Surrogate-model predictions

ML-estimated HSE06 gives interstitial K next to W on the Ti sublattice in anatase TiO2 a E_B (neutral) of 0.03 eV.
estimated HSE06 gives a single O interstitial adjacent to one Ni atom in an interstitial position in beta-Ga2O3 a binding energy (positive if they attract) (Ni_i(+2) + O_i(0) → Ni_i–O_i(+2)) of 0.3 eV.
ML-estimated HSE06 gives Hf substituting for In as a nearest neighbour of one F atom in place of a host P atom in zinc-blende InP a binding energy (positive if they attract) (between neutral defects) of 0.57 eV.
ML-estimated HSE06 gives the 1NN complex of As occupying one O site with H at an interstitial site in wurtzite BeO a binding energy (positive if they attract) (As_O(0) + H_i(+1) → As_O–H_i(+1)) of 0.87 eV.
estimated HSE06 predicts that Br on N's site next to W on Al's site in wurtzite AlN has a binding energy (attraction positive) for Br_N(+2) + W_Al(+3) → Br_N–W_Al(+5) of -2.39 eV.
ML-predicted HSE06 gives one Cu atom in an interstitial position immediately neighbouring the Fe interstitial in diamond a binding energy (positive if they attract) (Cu_i(0) + Fe_i(+1) → Cu_i–Fe_i(+1)) of 1.62 eV.
estimated HSE06 predicts that the nearest-neighbour configuration of a single Ge atom replacing B and O occupying one N site in cubic BN has a defect-pair binding energy for Ge_B(+1) + O_N(-1) → Ge_B–O_N(0) of 3.49 eV.
ML-estimated HSE06 gives Se substituting for O with a single Cd atom replacing Ga as its nearest neighbour in InGaZnO4 in P2/m (an ordered alloy) a charge-neutral pair binding energy of 0.93 eV.
surrogate HSE06 gives a complex of carbon at a zinc site and a fluorine atom at an interstitial site in zinc-blende ZnS in F-43m a defect-pair binding energy for C_Zn(+2) + F_i(-1) → C_Zn–F_i(+1) of 1.68 eV.
surrogate HSE06 gives Zr on the Ga sublattice paired with the La-on-Ga substitution at nearest-neighbour distance in α-GaN a fixed-charge binding energy for La_Ga(0) + Zr_Ga(+1) → La_Ga–Zr_Ga(+1) of 0.11 eV.
ML-HSE06 gives Ta on the Si site beside C on the O site in Si2N2O in Cmc21 a binding energy when E_F lies at the conduction band's bottom of -0.54 eV.
estimated HSE06 gives a single C atom replacing Si immediately neighbouring Co at an interstitial site in silicon a binding energy (positive if they attract) (C_Si(0) + Co_i(+1) → C_Si–Co_i(+1)) of -0.11 eV.